ML estimates for possibly hypothetical materials (not simulated directly).

At the ML-HSE06 level, hexagonal Sc2TaCO2 (space group P6_3/mmc) shows an estimated E_gap of 0.00 eV. At the ML-DD-r²SCANH with spin-orbit coupling level, Rb2Bi3AlO4N2 (space group I222) shows an estimated E_gap of 3.11 eV. At the ML-HSE06 level, orthorhombic Rb2NpTe3 (space group Cmcm) shows an estimated E_gap of 0.92 eV. At the ML-HSE06 level, monoclinic YZrO2N (space group C2/m) shows an estimated E_gap of 3.63 eV. At the ML-DD-r²SCANH with spin-orbit coupling level, Ag2HgSiSe3S (space group P1) shows an estimated E_gap of 1.57 eV. At the ML-HSE06 level, trigonal CaRe3(OH)3Pb4·3H2O (space group P-3) shows an estimated E_gap of 2.16 eV. According to ML-HSE06, rhombohedral AgZnRhO3 (space group R3m) has an estimated E_gap of 2.14 eV. According to ML-G0W0 with spin-orbit coupling, Li3VO4 (space group Cc) has an estimated E_gap of 6.92 eV.